Compound	Space group	Method	Maximum plasma frequency [eV]
Rh2AgCu2	P4/mbm	ML-r2SCAN meta-GGA	4.47
Th2Au	I4/mcm	ML-r2SCAN meta-GGA	4.28
YScGa3	Cmcm	ML-r2SCAN meta-GGA	4.08
Cu6SbPd3Au2	Immm	ML-r2SCAN meta-GGA	5.87
La8IrAu2Zn	P2/m	ML-r2SCAN meta-GGA	2.48
La7HfTi2N2	R-3	ML-r2SCAN meta-GGA	2.22
BaYScAgSn	Fmm2	ML-r2SCAN meta-GGA	2.34
Hf4ZrRu5	P4/mmm	ML-r2SCAN meta-GGA	4.29
Ti2MnSb3	P6_3/mmc	ML-r2SCAN meta-GGA	3.00
LuIr2Ga2	I4/mmm	ML-r2SCAN meta-GGA	6.19
ScNbNi2Ge6Pd	P4/mmm	ML-r2SCAN meta-GGA	3.90
CaAuInMo	Cmc2_1	ML-r2SCAN meta-GGA	3.87
LaNiInGa	P4mm	ML-r2SCAN meta-GGA	4.77
KIn4Ga3	P4/mmm	ML-r2SCAN meta-GGA	5.91
BaLa2Ni2Ca2	R-3m	ML-r2SCAN meta-GGA	2.39
MgPt6Ga8	R-3	ML-r2SCAN meta-GGA	5.39
Ba2LaAg2Al7	R-3m	ML-r2SCAN meta-GGA	4.01
BaCu4As3	P4/mmm	ML-r2SCAN meta-GGA	4.68
LaRuAl4	I4/mmm	ML-r2SCAN meta-GGA	4.01
Dy7Ta3BeB33Ru7	Pbam	ML-r2SCAN meta-GGA	2.98
Ca2Fe3Ga	P-42m	ML-r2SCAN meta-GGA	2.87
Sc3Co2IrGe3	I-4	ML-r2SCAN meta-GGA	3.09
Zr3V2Ni4	R-3m	ML-r2SCAN meta-GGA	2.60
NaBi2P2Pd5Ru3	Pmma	ML-r2SCAN meta-GGA	3.88